Read every value below as a machine-learned estimate of what the stated method would give, not as a calculation or measurement. Some random noise has been added.

With estimated HSE06, the binding energy (positive if they attract) (between neutral defects) for the (Sc_i–Ni_Si) defect complex in zinc-blende SiGe (alloy with ordered site occupancy) is 2.1 eV.
Checked the estimated r²SCAN relaxed interfacial work of separation for a layer of In(101) on a substrate of rock salt-type HfN(001) with 8.0e14 atoms/cm² of fluorine sandwiched between them (remark: not checked against measurements) and got 0.55 J m-2.
With estimated HSE06, the neutral-pair binding energy for the nearest-neighbour pair of an adsorbed ruthenium atom and indium at a site normally held by Te in single-layer MoTe2 is about 1.58 eV.
Entry for an interstitial nickel atom located at the SiGe(110)/Ti boundary (remark: an idealized interface): estimated r²SCAN bulk-to-interface transfer energy (dopant energy at the best interface site minus that in the semiconductor) = about -1.9 eV.
Turning to interstitial boron at the Si(111) face beneath a layer of HfRh (remark: an idealized interface), the estimated r²SCAN solute segregation energy (energy with the dopant at its preferred interface site less that with it in the semiconductor) amounts to about -2.2 eV.
The estimated HSE06 number for the E$_b$ (> 0 is attractive) for neutral defects of Ag on Ti's site next to Re on Ti's site in rutile TiO2 (P42/mnm) is about 2.3 eV.
When magnesium substituting for Ge where ZrSi2 (C49) meets Ge(110) (remark: an idealized interface) is treated with estimated r²SCAN, the minimum segregation energy (interface minus semiconductor interior, at the most favourable site) is -1.68 eV.
Modelling a native oxygen interstitial neighboring manganese incorporated on the lanthanum sublattice in hexagonal La₂O₃ (P-3m1, #164) with estimated HSE06, one finds that the complex binding energy (neutral defects, positive = bound) is 1.3 eV.
The table lists the estimated r²SCAN+rVV10 relaxed separation work (lower of the values for leaving the impurity on the film or on the substrate) for Ag(001) on delafossite-type PdCoO2(01-12) with 12.8 carbon atoms per square nanometre where the two meet (remark: this method has passed no lab check, and failed one on pairs that react) as about 0.9 J m-2.
Estimated segregation energy for one gold atom in an interstitial position at the Ge(001) face beneath a layer of VSi2 (remark: an idealized interface) (estimated r²SCAN): about -2.81 eV.
Entry for interstitial silver at the junction of ScIr (relaxed from COD 1537629) and Si(111) (remark: an idealized interface): estimated r²SCAN bulk-to-interface transfer energy (dopant energy at the best interface site minus that in the semiconductor) = -2.28 eV.
Estimated HSE06 puts the complex binding energy (positive if bound) for neutral defects for the Ni_W-Sb_S associate in 2H-WS2 at 0.90 eV.
The relaxed work of separation (impurity left on the energetically preferred surface) obtained with estimated r²SCAN+rVV10 for Ir(111)/B-terminated aluminium diboride-type TiB2(0001) with a sheet density of 1.3e15 fluorine atoms per cm² between film and substrate (remark: this method has passed no lab check, and failed one on pairs that react) is 0.9 J m-2.
With estimated r²SCAN, the separation energy per unit area (after relaxation, impurity kept on the side that minimizes the energy) for the Ir(111)/Ti-terminated 211 MAX-type Ti2AlN(0001) junction incorporating sulfur at a coverage of 0.56 ML (remark: not checked against measurements) is 0.7 J m-2.
With estimated HSE06, the E<sub>b</sub> for neutral defects (energy released on pairing) for the Te<sub>Ge</sub>-Fe<sub>Ge</sub> associate in Ge is about 1.9 eV.
Density functional theory with estimated r²SCAN puts the interface segregation energy for aluminum occupying one Si site at the interface of ZrMo2 on Si(110) (remark: an idealized interface) at -2.0 eV.
For the In(101)/Al-terminated 211 MAX-type Ti2AlN(0001) boundary decorated with 1.29 ML of sulfur (remark: not checked against measurements), the interfacial work of separation (both surfaces relaxed, impurity retained by the one that binds it more strongly) at the estimated r²SCAN level of theory is 1.20 J m-2.
If you need the relaxed film-substrate work of separation for the Ag(111)/B-terminated aluminium diboride-type TaB2(0001) interface after the addition of a sheet density of 1.0e15 fluorine atoms per cm² (remark: not checked against measurements), estimated r²SCAN gives about 0.4 J m-2.
